Surrogate-model predictions

Fm3̄m ZrC (100)/Pm3̄m SrMg (100) stack
functional: ML-predicted r2SCAN+rVV10
work of separation (WoS): 1.59 J/m^2

Fm3̄m Tl₂PtCl₆ (100)/I4̄ BAsO₄ (100) stack
functional: ML-predicted r2SCAN+rVV10
work of separation (WoS): 0.2 J/m^2